Machine-learning estimates, not calculations

At the ML-estimated r2SCAN+rVV10 level, Fm-3m LaS(100) on F-43m AlAs(110) (remark: this method failed a lab check: work of separation) shows a work of separation (WoS) of 0.9 J m⁻².

According to ML-estimated r2SCAN+rVV10, Fd-3m HfMo2(110) on Pm-3m SrMg(111) has a work of separation (WoS) of 2.5 J m⁻².